* Sr2GaSiN (P21/m), Co on Ga's site: ML-r2SCAN with HSE06 band edges (remark: further charges may be stable) trap level Et − Ev (1+/0) 0.1 eV
* Ti2Fe2Ir2GaAl (P-4m2, no. 115), titanium vacancy: ML-HSE06 (remark: further charges may be stable) trap level Et − Ev (1+/0) 0.2 eV
* CdInGeSb3 (P21), Sb vacancy: ML-DD-RSH-CAM (remark: further charges may be stable) trap level Et − Ev (1+/0) 0.2 eV
* Mg2Sn2As3P (C2, no. 5), molybdenum-for-tin substitution: ML-r2SCAN+rVV10 with HSE06 band edges (remark: further charges may be stable) trap level Et − Ev (1+/0) 0.4 eV
* zirconium trisulfide (P21/m, no. 11), fluorine-for-sulfur substitution: ML-r2SCAN+rVV10 with HSE06 band edges (remark: further charges may be stable) trap level Et − Ev (1+/0) 1.9 eV
* BaZn4O5 (C2/m, no. 12), barium self-interstitial: ML-r2SCAN with HSE06 band edges (remark: further charges may be stable) trap level Et − Ev (1+/0) 2.9 eV
* tungsten sulfoselenide (P-6m2, no. 187), interstitial hydrogen atom: ML-HSE06 (remark: further charges may be stable) trap level Et − Ev (1+/0) 1.1 eV
* Ti3NbO7N (Cm), O vacancy: ML-HSE06 (remark: further charges may be stable) trap level Et − Ev (1+/0) 3.2 eV
* TmAgS2 (C2/c, no. 15), silver self-interstitial: ML-DD-RSH-CAM (remark: further charges may be stable; 4f levels left out) trap level Et − Ev (1+/0) 2.8 eV
* Ba2BeO3 (Imm2), Mg on Be's site: ML-DD-RSH-CAM (remark: further charges may be stable) trap level Et − Ev (1+/0) 1.3 eV
* Ca2ZnO3 (Cmc21, no. 36), oxygen self-interstitial: ML-r2SCAN with HSE06 band edges (remark: further charges may be stable) trap level Et − Ev (1+/0) 0.6 eV
* MgGeAs2 (I-42d), Mn on As's site: ML-HSE06 (remark: further charges may be stable) trap level Et − Ev (1+/0) 0.1 eV